Approximate values from a learned model.

formula	symmetry	system	theory	remark	result
YIn11N12	Cm	-	ML-HSE06	-	predicted band gap E_g 0.99 eV
TlGdSe2(0001) surface	R-3m	from the bulk band edges	ML-r²SCAN+rVV10	-	ionization potential (IP) 3.73 eV
glassy germanium-arsenic-antimony-selenium (22 at.% Ge, 10 at.% As, 9 at.% Sb and 59 at.% Se)	-	-	ML-r²SCAN+rVV10	a learned potential made the glass	energy of formation ΔE_f -0.16 eV per atom
Cs2Dy2WSe4(AsSe4)2	P212121	-	ML-PBE0	4f levels left out	predicted band gap E_g 2.53 eV
Y2TiO5	Pnma	Zr(Y) center	ML-r²SCAN with HSE06 band edges	further charges may be stable	(1+/0) CTL above the VBM 4.34 eV
amorphous La75As25 oxide	-	-	ML-r²SCAN	a learned potential made the glass	per-atom formation energy -3.18 eV per atom
Rb4BeBiAs(001) surface	P21/m	-	ML-r²SCAN+rVV10	-	ionization potential (IP) 2.00 eV
InPSb (Sb fraction 0.375)/In0.3125Ga0.6875P0.125Sb0.875 heterostructure, pseudomorphic on InAs(110)	-	-	ML-HSE06 + spin-orbit coupling	this method failed a lab check	ΔE_c (In0.3125Ga0.6875P0.125Sb0.875 relative to InP0.625Sb0.375) 0.32 eV
Al2Mo4P12S15O30	P21/c	-	ML-r²SCAN+U	without LO-TO splitting	maximum zone-center phonon frequency (no LO-TO splitting) 1256 cm⁻¹
CaCd4O5(121) surface	I-4	from the bulk band edges	ML-HSE06	-	ionization potential (IP) 6.14 eV
HfPdO4	Cmmm	(100) surface	ML-r²SCAN	-	ionization potential (IP) 6.91 eV
ScZr3N5	P63/mmc	-	ML-r²SCAN	-	compression modulus 204 GPa